Estimates, from a fitted model

Columns: ML-estimated lattice constant a [Å]; ML-estimated Young's modulus [GPa]; ML-estimated bulk modulus [GPa]; ML-estimated volume per atom [Å³]
HgSe₄Y₂ [Fd3̄m] = 11.39 53 62 27.7
ScSi₂Zn₁₀ [P4₂/nnm] = 9.13 127 91 15.44
BaO₁₃Te₆ [R3̄] = 9.74 54 39.9 16.12
La₀.₉₅F₀.₀₅Br₃ [P6₃/m] = 8.69 35.5 30.9 31.0
NdPPb [P6₃/mmc] = 4.431 72 65 26.1
B₁₅K₇La₂O₃₀Pb [R32] = 13.54 50.0 36.8 14.28
CGd₃Zn [Pm3̄m] = 4.689 93 63 23.8
SrZn2Ru4O11 [P63/mmc] = 7.26 178 194 10.94
Nd₂Sb₃Si₅ [P4/mnc] = 5.477 102 78 23.3
Al₃H₆N₂O₁₄Sm [R3̄m] = 8.10 85 58 9.42
Co1.032Nb1.2Hf1.8Se6 [P6322] = 5.240 111 77 20.3
Cr₀.₂₅Fe₁.₇₅CoO₄ [Fd3̄m] = 8.47 167 181 10.47
ZrReSn [P-62c] = 7.56 219 161 18.88
Ag₆Ge₆Mg [P6/mmm] = 6.86 79 79 18.63
B₆ClCs₃O₁₀ [R3m] = 11.14 70 50.0 15.10
LiCrSe2 [P-3m1] = 3.607 80 51 18.19